ML-r²SCAN predicts that orthorhombic Sc6Cd5Al [Cmmm] has a g(EF) of 0.7 per eV per atom.

ML-r²SCAN predicts that cubic HfCu4Ga [F-43m] has a g(EF) of 0.54 per eV per atom.

ML-r²SCAN gives orthorhombic BaSr18Zn4Cu16Ni3 [Immm] a g(EF) of 0.58 per eV per atom.

ML-r²SCAN predicts that monoclinic Co2Ni2Pd5 [C2/m] has a g(EF) of 0.8 per eV per atom.

ML-r²SCAN gives hexagonal Zr2Ni3Zn [P6_3/mmc] a g(EF) of 0.8 per eV per atom.

ML-r2SCAN+rVV10 gives Ba5Na2Bi3Sb3 [P4/m] a g(EF) of 0.22 per eV per atom.

ML-r²SCAN gives orthorhombic LaRhFe [Imma] a g(EF) of 0.65 per eV per atom.

ML-r²SCAN gives orthorhombic HfCu6Al5 [Cmmm] a g(EF) of 0.26 per eV per atom.

ML-r²SCAN gives Sc2CoZn [P4/mmm] a g(EF) of 0.49 per eV per atom.

ML-r²SCAN predicts that orthorhombic Cr5Rh6Sb [Immm] has a g(EF) of 0.8 per eV per atom.

ML-r²SCAN predicts that tetragonal CaMn3Ni5Bi3Pd6 [I4mm] has a g(EF) of 0.50 per eV per atom.

ML-r2SCAN+rVV10 predicts that Sr6Si2NIn [P21/c] has a g(EF) of 0.24 per eV per atom.